Surrogate-model predictions

According to estimated HSE06, the P_O-Li_i complex in monoclinic HfO2 has a binding energy (positive if they attract) (P_O(+3) + Li_i(+1) → P_O–Li_i(+4)) of -0.23 eV.